Neural-network predictions for possibly hypothetical materials:

When Ag2SbF5 (P2_12_12_1) is calculated with ML-r2SCAN, the largest longitudinal g is 62 mV m/N. When CaZn2Ga2N4 (Cm) is calculated with ML-r2SCAN, the largest longitudinal g is 51 mV m/N. When BaBi2ZrO6 (R3) is calculated with ML-r2SCAN, the largest longitudinal g is 172 mV m/N. We ran ML-r2SCAN on Sr2SbN3 (Cmc21) and found that its largest longitudinal g is 113 mV m/N. We ran ML-r2SCAN+rVV10 and r2SCAN on RbCu2TaS4 (Ama2) and found that its largest longitudinal g is 87 mV m/N. When Sm3WO6(InO3) (I4mm) is calculated with ML-r2SCAN, the largest longitudinal g is 27 mV m/N. When Na2Nb2MoS6 (R32) is calculated with ML-r2SCAN and HSE06, the largest longitudinal g is 14 mV m/N. When Ge6H15BrN3NaO3 (P31c) is calculated with ML-r2SCAN+rVV10 and r2SCAN, the largest longitudinal g is 102 mV m/N. We ran ML-r2SCAN+U and HSE06 on Mg2TcRuS6 (R3) and found that its largest longitudinal g is 31 mV m/N. When CaAlSiN3 (P2_1) is calculated with ML-r2SCAN, the largest longitudinal g is 33 mV m/N. We ran ML-r2SCAN+U and HSE06 on Fe2SbAsO8 (Cc) and found that its largest longitudinal g is 12 mV m/N. When BSe (Fmm2) is calculated with ML-r2SCAN+rVV10 and r2SCAN, the largest longitudinal g is 61 mV m/N. We ran ML-r2SCAN on Zn3SrO4 (Pmn2_1) and found that its largest longitudinal g is 168 mV m/N. When La2InBiS5 (Ima2) is calculated with ML-r2SCAN, the largest longitudinal g is 83 mV m/N. We ran ML-r2SCAN+U and HSE06 on CeY4Cr3Mo4S24 (P3m1) and found that its largest longitudinal g is 27 mV m/N. We ran ML-r2SCAN+rVV10 and r2SCAN on Bi2O2(SO3) (Aem2) and found that its largest longitudinal g is 84 mV m/N.